Q: What does ML-r²SCAN+U+rVV10 give for cubic TiRbCs2Br6 (space group Fm-3m, No. 225)?
A: The effective mass of electrons is 5.4 m_0.

Task: estimate the ML-r²SCAN on a learned potential's paths result for Be diffusion via vacancies in tetragonal BeCdSe2 (space group I-4, No. 82) (ion charge: 2, path: the easiest).
Answer: migration barrier 1.37 eV

Q: What does ML-DFT-HSE06 give for glassy Si25Sr5.8La5.4O63.8 (remark: a learned potential made the glass)?
A: The predicted bandgap energy with band tails included is 5.65 eV.

Q: What does ML-DFT-r2SCAN give for monoclinic C6H7BrO4(0 0 1) surface (space group P21, No. 4)?
A: The surface formation energy is 0.09 J/m2.

Q: What does ML-r²SCAN+rVV10 give for h-BN monolayer on a Cd(10-10) electrode?
A: The unrelaxed work of separation W_sep is 0.31 J/m2.

Q: What does ML-DFT-r2SCAN give for glassy Zn40.4Ga7.7O51.9 (remark: a learned potential made the glass)?
A: The static dielectric constant is 12.0.

Q: What does ML-r²SCAN+U give for LaBi2FeO6 (space group R3) (at 300 K)?
A: The lattice thermal conductivity κ_pure of isotopically pure material is 1.66 W/mK.

Q: What does ML-r²SCAN+rVV10 give for orthorhombic Cd2Hg2RbAs3(0 0 1) surface (space group Pmmm, No. 47)?
A: The surface formation energy is 0.36 J/m2.

Task: estimate the ML-DFT-r2SCAN result for a neutral vacancy on the Ti sublattice in AlTi3N2 MAX phase (Ti-rich).
Answer: E_form 3.15 eV

Q: What does an ML model of a dielectric-dependent hybrid + spin-orbit coupling give for the LaAlO3/KTaO3 heterojunction, pseudomorphic on SrTiO3(001) (remark: this method failed a lab check)?
A: The valence band lineup (LaAlO3 measured from KTaO3) is 0.24 eV.

Task: estimate the ML-r²SCAN+rVV10 with HSE06 band edges result for monoclinic Y2MoO6(100) on a cubic CaO(100) substrate.
Answer: valence band lineup (Y2MoO6 measured from CaO) -0.26 eV

Task: estimate the ML-DFT-r2SCAN result for monoclinic Y21In7Ag23SbAu17(1 0 1) surface (space group C2, No. 5).
Answer: surface formation energy 1.11 J/m2

Q: What does ML-DFT-r2SCAN give for AuTaO4 (space group P42/mcm)?
A: The optical dielectric constant is 5.70.

Task: estimate the ML-DFT-r2SCAN result for cubic K3P6N11 (space group P4132, No. 213).
Answer: K0 79 GPa

Task: estimate the ML-DFT-r2SCAN result for tetragonal Ir4Zr (space group I4/m, No. 87).
Answer: predicted band-gap energy 0.00 eV

Q: What does ML-r²SCAN+rVV10 give for monolayer SnSe on ZrN(100)?
A: The unrelaxed work of separation W_sep is 1.34 J/m2.

Q: What does ML-DFT-r2SCAN give for monoclinic Al3ScYSi2 (space group Cm, No. 8)?
A: The resistivity ρ at 300 K is 16.1 μΩ-cm.

Q: What does ML-DFT-r2SCAN give for tetragonal Y3CSb (space group P4/mbm, No. 127)?
A: The predicted band-gap energy is 0.00 eV.

Task: estimate the ML-DFT-r2SCAN result for hexagonal Si4Ge9Pt3 (space group P6/m, No. 175).
Answer: E_f -0.16 eV per atom

Task: estimate the ML-DFT-r2SCAN result for rhombohedral calcium uranate (space group R-3m, No. 166).
Answer: total (electronic + ionic) dielectric constant 18.9

Q: What does ML-r²SCAN+rVV10 give for a hexagonal V2GaC(0001)/tetragonal AgInTe2(110) junction (remark: this method failed a lab check)?
A: The work of separation (WoS) is 2.45 J/m2.

Task: estimate the ML-r²SCAN+U+rVV10 result for monoclinic CrFrBr3 (space group C2/c, No. 15).
Answer: K0 19.0 GPa

Task: estimate the ML-DFT-r2SCAN result for rhombohedral Mg8Si7PoF48 (space group R-3, No. 148).
Answer: E_f -3.54 eV per atom

Q: What does ML-DFT-r2SCAN give for Sc in dilute solid solution in bct indium?
A: The solution energy relative to the elemental solute is -0.90 eV.

Task: estimate the ML-r²SCAN+rVV10 result for a trigonal MgI2(0001)/orthorhombic Fe3C(110) junction (remark: this method failed a lab check).
Answer: work of separation (WoS) 0.46 J/m2

Task: estimate the ML-DFT-r2SCAN result for the Si_Sc + Sc_Si antisite pair in trigonal ScSi4 (space group P-3m1, No. 164) (charge: 0).
Answer: antisite pair formation energy (nearby sites) 2.65 eV

Task: estimate the ML-r²SCAN+rVV10 result for MoSSe monolayer (S side down) on a Zr(0001) electrode.
Answer: unrelaxed work of separation W_sep 3.19 J/m2

Task: estimate the ML-r²SCAN+rVV10 result for C2/m BaBiO3(001) on R-3m KPrS2(0001) (remark: this method failed a lab check).
Answer: work of separation (WoS) 0.91 J/m2

Q: What does ML-DFT-r2SCAN give for melt-quenched amorphous iron-scandium-boron (68 at.% Fe, 22 at.% Sc and 10 at.% B) (remark: a learned potential made the glass)?
A: The energy of formation is 0.01 eV per atom.

Task: estimate the ML-r²SCAN+rVV10 result for monoclinic HfPtS4 (space group P2/m, No. 10) (at T = 300 K).
Answer: lattice thermal conductivity κ_pure of isotopically pure material 19.9 W/mK

Q: What does an ML model of a dielectric-dependent hybrid + spin-orbit coupling give for the β-Al0.75Ga1.25O3/β-Al0.5In0.5GaO3 heterojunction, pseudomorphic on β-AlGaO3(−201) (remark: this method failed a lab check)?
A: The valence band lineup (β-Al0.75Ga1.25O3 measured from β-Al0.5In0.5GaO3) is -0.60 eV.

Task: estimate the ML-r²SCAN, quasi-harmonic to first order result for orthorhombic Rh3Si2 (space group Imm2, No. 44).
Answer: direction-averaged linear expansion coefficient αL(300 K) computed with the r2SCAN functional 8.1 10⁻⁶/K